crystal	symmetry	method	worst-axis ρ<sub>0λ</sub> [×10⁻¹⁶ Ω m²]
La2CrRhC	P4/mmm	ML-DFT-r2SCAN	38